## Au₆AlBi (P4/mmm, No. 123)
ML-r2SCAN meta-GGA results
elastic shear modulus: 14.1 GPa

## MgAl₁₀O₁₆ (R3m, No. 160)
ML-r2SCAN meta-GGA results
elastic shear modulus: 113 GPa